1. TiTaNb4Sn2 [#36]: ML-PBEsol formation energy -0.18 eV per atom